# Properties predicted by machine learning for real and hypothetical materials (not simulated directly)

the Pd(111)/Mo5Ge3(110) interface, fit 3 was studied in ML-r²SCAN+rVV10 (remark: this method failed a lab check), where its work of separation equals 4.3 J/m2.

Within ML-r²SCAN+rVV10, the tetragonal BaTiO3(100)/GdInO3(10-10) interface (remark: this method failed a lab check) is found to have a work of separation of 1.9 J/m2.

the CoB(210)/t-HfO2(100) interface was studied in ML-r²SCAN+rVV10 (remark: this method failed a lab check), where its work of separation equals 1.6 J/m2.

The (0001) surface of Sc8P3NS3 (R-3m) was studied in an ML model of the study of adsorption in HSE06 (starting from r²SCAN's structures), where its hybrid-DFT (HSE06) adsorption energy for *H equals -1.4 eV.

Within ML-r²SCAN+rVV10, a stack of two Lu2CCl2 monolayers (remark: this method failed a lab check) is found to have a work of separation of 0.24 J/m2.

Within ML-r2SCAN meta-GGA, CrFe4Si4Mo(11-20) (No. 160) is found to have a workfunction of 4.7 eV.

YIn3 on diamond(110) was studied in ML-r²SCAN with HSE06 band edges (remark: this method failed a lab check), where its n-type Schottky barrier height equals 4.1 eV.

amorphous titanium hafnium oxide (Ti0.58Hf0.42O2) was studied in ML-r²SCAN with HSE06's shift (remark: a learned potential made the glass; this method failed a lab check), where its predicted Tauc band gap equals 4.1 eV.

CaPd3Hf4O12 (Im-3) was studied in ML-HSE06 hybrid DFT, where its heat of formation equals -2.6 eV atom⁻¹.

a stack of two VAgP2S6 monolayers was studied in ML-r²SCAN+rVV10 (remark: this method failed a lab check), where its work of separation equals 0.25 J/m2.

Zn migration by the vacancy mechanism in Zn2P2O7 (C2/c) (charge: 2, path: the easiest) was studied in ML-HSE06 on a learned potential's paths, where its E_mig equals 0.9 eV.

Within ML-r²SCAN+rVV10, BiMoRuRh2F3 (No. 115) is found to have a K0 of 103 GPa.

a-Ga–Si–Se (23 at.% Ga, 21 at.% Si and 56 at.% Se) was studied in ML-r2SCAN meta-GGA (remark: a learned potential made the glass), where its total dielectric constant (electronic + ionic) equals 10.

a film of crystalline HfTiC2 on amorphous HfO2, interfacial oxygen 2 nm⁻² was studied in ML-r2SCAN meta-GGA (remark: a learned potential made the glass), where its work of separation W_sep without relaxation equals 3.9 J/m2.

Within ML-r2SCAN meta-GGA, K3YAsPO6 (No. 164) is found to have a modulus of rigidity of 31 GPa.

Within ML-r2SCAN meta-GGA, LaRh2Al10 (No. 63) is found to have a plasma frequency of 2.7 eV.

Within ML-r2SCAN meta-GGA, the (10-10) surface of NaAuO2 (P63mc) is found to have a surface formation energy of 0.5 J/m2.

SrMgSi2 (No. 62) was studied in ML-r2SCAN meta-GGA, where its predicted bandgap equals 0.0 eV.

Within ML-r2SCAN meta-GGA, a film of CuNi on amorphous ZrO2 (remark: a learned potential made the glass) is found to have a work of separation W_sep without relaxation of 1.5 J/m2.

VMn2 (No. 7) was studied in ML-PBEsol+SOC, where its electron-phonon resistivity at 300 K equals 95 μΩ-cm.

YbBi2O4I (No. 123) was studied in ML-r2SCAN meta-GGA, where its effective mass of a hole (m*h) equals 1.0 mₑ.

Within an ML model of a dielectric-dependent hybrid+SOC, the SrHfO3/NaTaO3 heterojunction, coherently strained to (001)-oriented YLuO3 (remark: this method failed a lab check) is found to have a ΔEv (SrHfO3 relative to NaTaO3) of -0.4 eV.

the β-Al1.25In0.25Ga0.5O3/β-Al1.5In0.25Ga0.25O3 heterojunction, coherently strained to (010)-oriented β-Al0.25Ga1.75O3 was studied in an ML model of a dielectric-dependent hybrid+SOC (remark: this method failed a lab check), where its ΔEv (β-Al1.25In0.25Ga0.5O3 relative to β-Al1.5In0.25Ga0.25O3) equals 0.1 eV.

Within ML-r2SCAN meta-GGA, MnOsAl3 (P4/mmm) is found to have a plasma frequency of 3.4 eV.

Within ML-r2SCAN meta-GGA, CoSn2 on β-Ga2O3(001) is found to have a γ_int of 1.1 J/m2.

SrNd2Ga2O7 (No. 2) was studied in ML-HSE06 hybrid DFT, where its optical dielectric constant equals 3.8.

Ti3PdN (Imma) was studied in ML-HSE06 hybrid DFT, where its predicted bandgap equals 0.0 eV.

Ca and La on each other's sites in CsCaLaBr6 (P-31c) (charge: 0) was studied in ML-r²SCAN+rVV10, where its energy cost of swapping two nearby atoms equals 0.3 eV.

the Ti2AlN(0001)/Mg2NF(001) interface was studied in ML-r²SCAN+rVV10 (remark: this method failed a lab check), where its work of separation equals 1.7 J/m2.

amorphous P78Ti22 oxide was studied in ML-r2SCAN meta-GGA (remark: a learned potential made the glass), where its total dielectric constant (electronic + ionic) equals 8.

the amorphous SiO2/HfO2 interface with 3.6×10¹⁴ cations per cm² (50% Dy, 50% Y) added as an oxide layer was studied in ML-r2SCAN meta-GGA (remark: a learned potential made the glass; this method failed a lab check; the HfO2 is largely crystalline), where its ΔVT equals -0.39 V.

Within ML-r2SCAN meta-GGA, MgAu5In2 (I4/mmm) is found to have a modulus of rigidity of 16 GPa.